Estimated by a model fitted to DFT

Q: What does surrogate DFT-HSE06 give for B(Zr)-Sc(Zr) in monoclinic zirconium oxide?
A: The binding energy Eb for (B(Zr)-Sc(Zr))^{2-} formed from B(Zr)^{-} + Sc(Zr)^{-} (> 0 is attractive) is 0.01 eV.

Q: What does surrogate DFT-r2SCAN give for migration of the nickel interstitial in aluminium oxide [#167] (corundum, charge state +1)?
A: The migration barrier is 2.09 eV.

Task: estimate the ML-predicted DFT-HSE06 result for Co(i)-Cu(i) in m-hafnium dioxide.
Answer: binding energy Eb for (Co(i)-Cu(i))^{2-} formed from Co(i)^{-} + Cu(i)^{-} (> 0 is attractive) 0.47 eV

Q: What does ML-predicted DFT-HSE06 give for P(O)-P(Si) in α-quartz silicon(IV) oxide?
A: The binding energy Eb for (P(O)-P(Si))^{3+} formed from P(O)^{2+} + P(Si)^{+} (> 0 is attractive) is -0.45 eV.

Q: What does estimated DFT-HSE06 give for Ni(Si)-Pd(Si) in diamond cubic elemental silicon [#227]?
A: The binding energy Eb for (Ni(Si)-Pd(Si))^{0} formed from Ni(Si)^{0} + Pd(Si)^{0} (> 0 is attractive) is 1.29 eV.

Task: estimate the ML-predicted DFT-r2SCAN result for Zr migration by the vacancy mechanism in GaN [P63mc] (wurtzite, on Ga's site, paired with a vacancy of Ga, charge -2).
Answer: migration barrier 2.37 eV

Task: estimate the ML-predicted DFT-HSE06 result for Pd on Ge's site next to interstitial Fe in diamond-cubic Ge [Fd-3m] (remark: shallow levels aren't counted).
Answer: (+/0) level relative to the valence band maximum 0.05 eV

Q: What does estimated DFT-r2SCAN give for diffusion of the Sn(C)-V(C) complex in carborundum [#216] (3C, charge state -1)?
A: The migration barrier is 5.79 eV.

Task: estimate the ML-predicted DFT-HSE06 result for Hf(Ga)-F(i) in monoclinic gallia.
Answer: binding energy Eb for (Hf(Ga)-F(i))^{+} formed from Hf(Ga)^{+} + F(i)^{0} (> 0 is attractive) 0.42 eV

Task: estimate the ML-DFT-HSE06 result for Be on Ge's site next to Mo on Ge's site in alpha-quartz GeO2 [P3121] (remark: shallow levels aren't counted).
Answer: (2+/+) level relative to the valence band maximum 0.96 eV

Q: What does ML-predicted DFT-HSE06 give for In(Si)-Na(Hf) in hafnium(IV) silicate [#141] (remark: shallow levels aren't counted)?
A: The (3−/4−) level relative to the valence band maximum is 2.4 eV.